Approximate values: calculated results with some random noise added.

The approximate r²SCAN+rVV10 separation work for Pd(111) on LaGaO3(010) (orthorhombic perovskite structure) (remark: this method failed a lab check: a work of adhesion's change between two substrates) is 1.60 J/m2.
This section concerns cubic GaSb(110) covered by monoclinic As$_{2}$Se$_{3}$(010), whose ideal work of separation (W$_{sep}$) in approximate r²SCAN+rVV10 is 0.45 J/m2.
Using approximate r²SCAN+rVV10, we find that the ideal work of separation (W$_{sep}$) for hexagonal NdGa$_{2}$(0001) covered by C15 MgCu$_{2}$(111) is about 3.41 J/m2.
The short answer is that the approximate r²SCAN+rVV10 ideal work of separation (W$_{sep}$) for Ruddlesden-Popper Ca$_{3}$Ti$_{2}$O$_{7}$(100) covered by α-Ta(100) (remark: this method failed a lab check: work of separation) is 2.42 J/m2.
In approximate r²SCAN+rVV10, the separation work associated with Pb(001) on MoC(10−11) (tungsten carbide structure) is about 1.58 J/m2.
At the approximate r²SCAN+rVV10 level, the separation work for Ni(001) on a BN(110) (zinc blende type) substrate (remark: this method failed its lab check) is 2.12 J/m2.
Approximate r²SCAN+rVV10 | chalcopyrite AgInTe$_{2}$(110) covered by monoclinic As$_{2}$Te$_{3}$(001) | ideal work of separation (W$_{sep}$) | 0.11 J/m2
This section concerns rhombohedral PdCoO$_{2}$(0001) covered by cubic YIr$_{2}$(111), whose ideal work of separation (W$_{sep}$) in approximate r²SCAN+rVV10 is about 4.84 J/m2.
Density functional theory with approximate r²SCAN+rVV10 puts the ideal work of separation (W$_{sep}$) for chalcopyrite CuBS$_{2}$(103) covered by tetragonal Ti$_{5}$Si$_{4}$(001) (remark: this method failed a lab check: work of separation) at 1.9 J/m2.
For the ideal work of separation (W$_{sep}$) for rhombohedral BiI$_{3}$(0001) covered by hexagonal AuSn(0001) (remark: this method failed a lab check: work of separation), the approximate r²SCAN+rVV10 value is 1.19 J/m2.
Approximate r²SCAN+rVV10 puts the ideal work of separation (W$_{sep}$) for Im-3m Ta(100) on Pm-3m FeNi3(100) at 5.2 J/m2.
If you need the ideal work of separation (W$_{sep}$) for cubic LaNi$_{2}$(111) covered by β-Mo$_{2}$N(100), approximate r²SCAN+rVV10 gives about 2.82 J/m2.
Within approximate r²SCAN+rVV10, the ideal work of separation (W$_{sep}$) for tetragonal ZnSnP$_{2}$(110) covered by Td-WTe$_{2}$(001) (remark: this method failed a lab check: work of separation) comes to about 0.17 J/m2.
Approximate r²SCAN+rVV10 ideal work of separation (W$_{sep}$) for monoclinic HfZrO$_{4}$(001) [ferroelectric hafnia (100)] covered by hexagonal Ti$_{2}$AlC(0001) (remark: this method failed a lab check: work of separation): 3.0 J/m2.
